At the ML-HSE06 level, a (010) slab of yttrium copper manganese oxide (Y2CuMnO5) (Pmn21) (from the bulk band edges) shows an ionization potential of 5.64 eV. At the ML-r2SCAN+rVV10 level, radium vanadium zinc oxide (Ra3V4Zn2O15) (P-3m1) shows a formation energy per atom of -2.75 eV atom⁻¹. At the ML-r2SCAN+rVV10 level, niobium rhodium telluride (Nb2RhTe6) (C2/m) shows an estimated VBM–CBM gap of 0.00 eV. At the ML-r2SCAN level, a (102) slab of intermetallic Ti2Os4SnMn (P4/mmm) shows a work function φ of 4.36 eV. At the ML model of the study of adsorption in HSE06+D4 (starting from r2SCAN's structures) level, a (123) slab of intermetallic La3Au4Al7 (Immm) shows a ΔE_H* (HSE06+D4) of -0.64 eV. According to ML-r2SCANh, U3O3F6·H2O (Cmm2) has an estimated VBM–CBM gap of 1.96 eV. According to ML-r2SCAN, an amorphous SiO2/HfO2 stack with an oxide layer whose cations are 50% lanthanum and 50% vanadium (remark: a learned potential made the glass; this method failed a lab check; the HfO2 is largely crystalline) has a Vth change of -0.386 V. At the ML-r2SCAN level, Sc3Si6N11 (P4bm) shows an electronic contribution to the dielectric constant of 4.95. At the ML-r2SCAN+U+rVV10 level, W2TiO8 (Cmm2) shows an estimated VBM–CBM gap of 1.94 eV. At the ML-r2SCAN level, a pair of Pd_Bi and Bi_Pd antisite defects in intermetallic CaPdBi2 (Cmcm) (charge: 0) shows an antisite pair formation energy (nearby sites) of 1.57 eV. At the ML-r2SCAN+rVV10 level, lutetium magnesium chromium sulfide (LuMgCrS4) (Imma) (remark: without LO-TO splitting) shows a highest-frequency Γ mode without LO–TO splitting of 373 1/cm. According to ML-HSE06, Al2Ra4NaB8O18Br3 (P42nm) has an estimated VBM–CBM gap of 5.33 eV. At the ML-r2SCAN level, intermetallic Rh2HfIn (P1) shows an estimated VBM–CBM gap of 0.00 eV. At the ML-HSE06 + spin-orbit coupling level, the InP0.9375Sb0.0625/In0.9375Ga0.0625P interface, coherently strained to (001)-oriented Zn0.4375Cd0.5625Se (remark: this method failed a lab check) shows a ΔEc (In0.9375Ga0.0625P relative to InP0.9375Sb0.0625) of 0.06 eV. At the ML-r2SCAN with HSE06's shift level, amorphous Sn–Zr–Si–In–O (14 at.% Sn, 8.2 at.% Zr, 6.5 at.% Si, 5.5 at.% In and 65.8 at.% O) (remark: a learned potential made the glass; this method failed a lab check) shows an estimated Tauc optical gap of 3.57 eV. According to ML-r2SCAN+rVV10, F-43m BeS(110) on P-3m1 Ge2As2Te5(0001) (remark: this method failed a lab check) has a work of interfacial separation of 0.26 J/m^2. According to ML-r2SCAN+rVV10, amorphous Ti–Mg–O (27 at.% Ti, 9.5 at.% Mg and 63.5 at.% O) (remark: a learned potential made the glass) has a modulus of elasticity in tension of 124 GPa. At the ML-r2SCAN with HSE06 band edges level, the LaPd5/Si(110) metal-semiconductor junction, with P segregated at the interface (remark: this method failed a lab check) shows an n-type Schottky barrier height of 0.51 eV. At the ML-r2SCAN with HSE06 band edges level, a titanium-for-vanadium substitution in TlVO9S2 (P212121) (optimal growth conditions for forming the defect) (remark: further charges may be stable) shows a defect formation energy E^f for a mid-gap Fermi level of 1.59 eV. At the ML-r2SCAN+U level, a neutral fluorine vacancy in rhodium fluoride (RhF2) (P21/c) (F-rich chemical potentials) shows an energy of formation of 4.11 eV. At the ML-r2SCAN with HSE06 band edges level, a fluorine interstitial in BAsO4 (I-4) (optimal growth conditions for forming the defect) (remark: further charges may be stable) shows a defect formation energy E^f for a mid-gap Fermi level of 3.20 eV. According to ML-HSEsol, CuAuI2 (Ibam) has a formation energy per atom of -0.16 eV atom⁻¹. At the ML-r2SCAN+rVV10 with HSE06 band edges level, the Ta2Se/Bi2Se3 monolayer contact (remark: this method failed a lab check) shows an n-type Schottky barrier height of -0.78 eV. At the ML-r2SCAN+rVV10 with HSE06 band edges level, the Mg(10-10)/PtS2 monolayer contact (remark: this method failed a lab check) shows an n-type Schottky barrier height of 1.13 eV.